## Ga$_2$BiP [#122], Cu$_{\mathrm{i}}$
an ML model of the study of a defect (r²SCAN+rVV10, against HSE06's band edges) results
remark: further charges may be stable
formation energy of the defect with the Fermi level at mid-gap, under growth conditions that favour it: 1.38 eV